{"formula": "olivine MgNiSiO4", "xc": "ML-HSE06 hybrid DFT", "optical dielectric constant": 3.1}
{"formula": "Ta10As16Sb24Te42Se8 glass", "xc": "ML-HSE06 hybrid DFT", "remark": "a learned potential made the glass", "estimated Eg (without band tails) [eV]": 1.4}
{"formula": "SrLaPdAu", "sg": "P2_1/c, monoclinic", "xc": "ML-r2SCAN meta-GGA", "enthalpy of formation [eV per atom]": -0.8}
{"formula": "BaAg2SiS4", "sg": "I222", "xc": "ML-r2SCAN meta-GGA", "hole eff. mass [m0]": 0.5}